Note: every value here is a machine-learned estimate of the named method's result; none was calculated or measured. Some random noise has been added.

The estimated r2SCAN result for the relaxed work of adhesion of the Ni(001)/matlockite-type BiOCl(001) stack with 9.3 atoms of H per square nanometre between the layers (remark: not checked against measurements) is about 0.3 J/m2.
The table lists the estimated r2SCAN impurity-modified work of separation for the Re(0001)-on-ZrO2(-111) (baddeleyite structure) interface carrying 1.1e15 atoms/cm² of Cr (remark: not checked against measurements) as 2.10 J/m².
Question: For Pd(111) on β-silicon nitride-type Si3N4(10-10) with 7.9e14 C atoms per square centimetre trapped beneath the film (remark: not checked against measurements), what is the relaxed work of adhesion in estimated r2SCAN? Answer: about 1.7 J/m².
The value we adopt for the estimated r2SCAN+rVV10 work of adhesion (energy per area to part the interface into relaxed surfaces, leaving the impurity where the energy is lower) of the Pd(111)-on-TiO2(101) (rutile structure) interface carrying Mg at a dose of 6.0e14 cm^-2 (remark: this method failed a lab check: a work of adhesion's change between two substrates) is 2.0 J/m2.
Note that the estimated r2SCAN+rVV10 relaxed adhesion energy (work per area to split the interface, minimized over which surface keeps the impurity) for NiAl(110)/Si-ended CoSi(111) (FeSi structure) with 1.3e15 atoms/cm² of O between film and substrate (remark: this method has passed no lab check, and failed one on pairs that react) is about 1.22 J/m2.
Next is the CuAu(101)/C54-type TiSi2(111) junction incorporating O impurities at 8.9e14 cm⁻² (remark: this method has passed no lab check, and failed one on pairs that react), where estimated r2SCAN+rVV10 puts the separation energy per unit area (after relaxation, impurity kept on the side that minimizes the energy) at about 1.0 J/m².
The value we adopt for the estimated r2SCAN relaxed work of separation (impurity left on the energetically preferred surface) of scheelite-type LiYF4(101) coated with Ta(110), with B at 0.92 monolayer coverage at the boundary (remark: not checked against measurements) is about 0.60 J/m2.
Estimated film-substrate work of separation (including relaxation, with the impurity remaining on the surface where it is more stable) for Y(0001) on YF3(010) (β-YF3 structure) with an amount of N equivalent to 1.30 ML where the two meet (remark: not checked against measurements) (estimated r2SCAN): 1.4 J/m2.
Checked the estimated r2SCAN+rVV10 work of adhesion (energy per area to part the interface into relaxed surfaces, leaving the impurity where the energy is lower) for Be(0001) bonded to B-ended aluminium diboride-type TaB2(0001) with an amount of Cl equivalent to 0.38 ML in between (remark: this method has passed no lab check, and failed one on pairs that react) and got about 0.3 J/m2.
The estimated r2SCAN functional places the relaxed separation work for the Rh(001)/Ga2O3(100) (β-gallia structure) interface with 8.5 N atoms per square nanometre (remark: not checked against measurements) at 0.24 J/m2.
For the Sb(0001)/TiSi(210) (FeB structure) junction incorporating 1.1e15 H atoms per square centimetre (remark: not checked against measurements), we find the estimated r2SCAN impurity-modified work of separation to be 0.40 J/m².
The estimated r2SCAN result for the work of separation (relaxed, with the impurity staying on whichever surface gives the lower energy) of the Ru(0001)/MoO2(-101) (tugarinovite structure) stack with 1.1e15 F atoms per square centimetre between the layers (remark: not checked against measurements) is 0.49 J/m².
In the estimated r2SCAN+rVV10 description of W(110) on WC-ended ζ-Fe2N-type W2C(110) with 11.3 Si atoms per square nanometre between them (remark: this method has passed no lab check, and failed one on pairs that react), the interfacial work of separation is 3.77 J/m².
Property: interfacial work of separation; system: the Ni(111)/SnO2(100) (rutile structure) interface after the addition of O impurities at 5.8e14 cm⁻² (remark: not checked against measurements); estimated r2SCAN value: 0.8 J/m².
Here the interfacial work of separation (both surfaces relaxed, impurity retained by the one that binds it more strongly) for Pt(111) in contact with SiO2(001) (α-cristobalite structure) across an interface containing Mg at 3/4 monolayer coverage (remark: this method failed a lab check: a work of adhesion's change between two substrates) is given by estimated r2SCAN+rVV10 as 2.42 J/m2.
The estimated r2SCAN+rVV10 number for the film-substrate work of separation (including relaxation, with the impurity remaining on the surface where it is more stable) of an interface holding Cr impurities at 8.9e14 cm⁻² between Sb(0001) and C54-type TiSi2(111) (remark: this method has passed no lab check, and failed one on pairs that react) is 2.2 J/m².
Estimated r2SCAN+rVV10 puts the relaxed adhesion energy (work per area to split the interface, minimized over which surface keeps the impurity) for RuAl(110) deposited over S at an areal density of 9.5 nm^-2 on YB2(10-11) (aluminium diboride structure) (remark: this method has passed no lab check, and failed one on pairs that react) at 1.9 J/m².
The value we adopt for the estimated r2SCAN+rVV10 work of adhesion (energy per area to part the interface into relaxed surfaces, leaving the impurity where the energy is lower) of Pd(111) bonded to ZrO2(110) (polar orthorhombic hafnia structure) with 6.7e14 Zr atoms per square centimetre in between (remark: this method failed a lab check: a work of adhesion's change between two substrates) is 2.4 J/m².
